ML estimates for known or invented materials (not simulated directly):

With ML-r2SCAN+rVV10, we obtain for Ia-3 Tm2O3(110) on Im-3m Nb(110), fit 3 a minimum interfacial distance of 2.08 Å.
With ML-r2SCAN, we obtain for ZrTa2Zn [P2/c] a R(450 nm) of 51.0 %.
Calculations on C24H12Bi8Br2N6O2 [No. 2] with ML-r2SCAN yield a bandgap (r2SCAN, SOC not included) of 1.79 eV.
With ML-r2SCAN, we obtain for Ca5In6 intermetallic [No. 71] an imaginary part of the interband dielectric function at 3 eV of 8.5.
Calculations on R-3c Ni3C(01-12)/Pm-3m SrTiO3(100) with ML-r2SCAN+rVV10 yield a minimum interfacial distance of 1.90 Å.
With ML-r2SCAN+rVV10, we obtain for P-3m1 NiTe2(0001)/R-3c Al2O3(01-12) an interface dipole of -0.04 eV.
Calculations on potassium molybdenum bromide (K3Mo2Br9) [No. 194] with ML-r2SCAN+U+rVV10 shifted to the HSE06 gap yield a no(589 nm) of 2.01.
Calculations on Ca4As2O [No. 107] with ML-r2SCAN+rVV10 and r2SCAN yield a Fröhlich coupling constant α for holes of 1.65.
With ML-r2SCAN+rVV10, we obtain for lithium iridium zirconium bromide (LiIrZrBr6) [No. 163] a predicted minimum vertical gap between the valence and conduction bands of 1.83 eV.
Calculations on potassium indium iodide (KInI4) [No. 107] with ML-r2SCAN+rVV10 yield a theoretical density of 4.05 g/cc.
Calculations on MgAsSe3 [C2/m] with ML-r2SCAN with spin–orbit coupling yield a valence-band spin splitting of 0.00 meV.
Calculations on Y2MoIrIn intermetallic [No. 44] with ML-r2SCAN yield a spectral extent of optical hyperbolicity of 0.000 eV.
Calculations on trirutile-type Li2TiF6 with ML-r2SCAN yield a vt of 3.30 km/s.
With ML-HSE06 with spin–orbit coupling, we obtain for the interface of In0.4375Al0.4375Ga0.125As0.0625Sb0.9375 with InAs1−xSbx (x = 0.1875), coherently strained to (001)-oriented In0.9375Al0.0625As a predicted band gap of InAs0.8125Sb0.1875 of 0.124 eV.
With ML-r2SCAN+rVV10 and r2SCAN, we obtain for dysprosium silver sulfide (DyAgS2) [No. 113] an absolute hydrostatic piezoelectric constant dh of 0.09 pC/N.
With ML-r2SCAN, we obtain for HfMoAs [P-62m] a cohesive energy of 5.72 eV atom⁻¹.